## Se0.51Ge0.3Ga0.19 glass
ML-r2SCAN+rVV10 results
remark: a learned potential made the glass
mean coordination: 3.1

## non-crystalline Ti0.76Ca0.16Ta0.08
ML-DFT (r2SCAN) results
remark: a learned potential made the glass
mean coordination: 11.9

## non-crystalline Ni0.85B0.09Co0.06
ML-DFT (r2SCAN) results
remark: a learned potential made the glass
mean coordination: 12.2

## silicon-boron-carbon glass (18 at.% Si, 6 at.% B and 76 at.% C, density 2.616 g/cm³)
ML-r2SCAN+rVV10 results
remark: a learned potential made the glass; the potential biases the coordination
mean coordination: 3.5

## amorphous N64Ta36 at 2.994 g/cm³
ML-r2SCAN+rVV10 results
remark: a learned potential made the glass; the potential biases the coordination
mean coordination: 4.4

## amorphous Ge37As20Sb3Nb40
ML-r2SCAN+rVV10 results
remark: a learned potential made the glass
mean coordination: 8.6

## Te0.68Se0.23Hf0.09 glass
ML-r2SCAN+rVV10 results
remark: a learned potential made the glass
mean coordination: 2.7

## C0.65Si0.2H0.12O0.03 glass (density 2.713 g/cm³)
ML-r2SCAN+rVV10 results
remark: a learned potential made the glass; the potential biases the coordination
mean coordination: 3.5